Predictions of a model fitted to DFT for real and hypothetical materials (not first-principles results)

Mn3Si (Immm), (010) surface by ML-DFT (r2SCAN) => work function φ 4.41 eV
MgTiO₃(101̄4) (ilmenite type) with a CoAl(110) overlayer by ML-r2SCAN+rVV10 with HSE06 band edges => φ_Bn 1.06 eV
Mg2CdS3 (Cmc21), (110) surface by ML-r2SCAN+rVV10 => VBM depth below vacuum 6.78 eV
RuN₃Cl₂ (P1̄) by ML-r2SCAN+rVV10 => elastic shear modulus 9.4 GPa
BeHgGe₂P₄ (I4̄) by ML-evGW0 => predicted band gap 1.78 eV
Ba2LaAu (P-3m1) by ML-r2SCAN+rVV10 => predicted band gap 0.00 eV
Ag2Au4Zn5 (P2/m) by ML-DFT (r2SCAN) => ħω_p 6.41 eV
interface between IrO₂ and Ge(110) by ML-r2SCAN with HSE06 band edges (remark: this method failed a lab check) => φ_Bn 0.44 eV
Rb₃NaPb₂O₆ (C2/m) by ML-DFT (r2SCAN) => effective mass of a hole (m*_h) 5.2 m_0
Y₃Hf₂Sc₄Fe₉Co₈ (P6/mmm), cobalt diffusion via vacancies, path: the easiest by ML-r2SCAN on a learned potential's paths => migration energy ΔE_m 1.45 eV
CaCu₂Zn₂ (Cmcm) by ML-DFT (r2SCAN) => ħω_p 5.69 eV
Bi₂Mg(SeO₃)₄ (P2₁/c), T = 300 K by ML-DFT (r2SCAN) => monoisotopic lattice thermal conductivity 1.29 W/m·K
Y₇ScSn₄C₂ (Pmm2) by ML-DFT (PBEsol) => compression modulus 72 GPa
Sc₃RhIr₂ (P4/mmm) by ML-DFT (r2SCAN) => elastic shear modulus 74 GPa
Y₃Ga₃Al (C2/m) by ML-DFT (r2SCAN) => compression modulus 76 GPa
GdZn₅Sb(0001) slab (R3̄) by an ML model of the study of adsorption in HSE06+D4 (starting from r2SCAN's structures) => HSE06-D4 adsorption energy of OH -0.70 eV
Mg(0001)/single-layer α-In₂Se₃ (tetrahedral In down) junction by ML-r2SCAN+rVV10 with HSE06 band edges (remark: this method failed a lab check) => φ_Bn 0.07 eV
PbWO4 (Cmcm) by ML-hybrid DFT (HSE06) => ε_inf 4.33
Bi₃Ir electrode on a-ZrO₂, with 7 O/nm² at the interface by ML-DFT (r2SCAN) (remark: a learned potential made the glass) => rigid work of separation 2.06 J/m²
Ba2LaSbO6 (R-3), Cr on Ba's site, in the growth that favours it most by ML-r2SCAN with HSE06 band edges (remark: further charges may be stable) => defect formation energy E^f for a mid-gap Fermi level 2.37 eV
a-Ga-Y-Se (38 at.% Y and 19 at.% Se, balance Ga) by ML-DFT (r2SCAN) (remark: a learned potential made the glass) => zero-frequency dielectric constant 17.6
Rb₃InOS₂ (C2/m) by ML-r2SCAN+rVV10 => effective mass of electrons 0.36 m_0
CaRh₄Zn₆ (I4̄2m) by ML-DFT (r2SCAN) => predicted band gap 0.00 eV
In₂BAl₁₄Sb₁₇ (R3) by ML-HSE06 with spin-orbit coupling => predicted band gap 1.27 eV
K₃Li₂AlGa₄S₁₀ (C2/c) by ML-DD-r2SCANH with spin-orbit coupling => predicted band gap 4.91 eV
amorphous tantalum titanium oxide (Ta₀.₇₄Ti₀.₂₆O₂.₃₇) by ML-r2SCAN+rVV10 (remark: a learned potential made the glass) => mass per unit volume 6.80 g/cc
ZrNi6Zn6 (Immm) by ML-DFT (r2SCAN) => ħω_p 3.62 eV
CoZn(BaO3)(OH) (Pmn21), neutral H vacancy, H-rich by ML-DFT (r2SCAN) => formation enthalpy 1.88 eV
Sr₃YZn₅Ag₃Pd₄ (Immm), neutral vacant zinc site (Vac_Zn), in the zinc-rich limit by ML-DFT (r2SCAN) => formation enthalpy 1.02 eV
amorphous indium phosphorus tin oxide (In₀.₇₅P₀.₁₅Sn₀.₁O₁.₇) by ML-r2SCAN+rVV10 (remark: a learned potential made the glass) => mass per unit volume 6.21 g/cc
CrC2 (Fm-3m), neutral Cr vacancy, Cr-rich by ML-DFT (r2SCAN) => formation enthalpy 2.72 eV
Cu3Au(111) on CuAlO2(01−12) (delafossite structure) by ML-r2SCAN+rVV10 with HSE06 band edges => φ_Bn 1.75 eV